* As1 Si1 Te3 [R-3, No. 148], F_Te, in the growth regime where the defect forms most readily: ML-r2SCAN+rVV10 with HSE06 band edges (remark: further charges may be stable) formation energy with the Fermi level at midgap 1.29 eV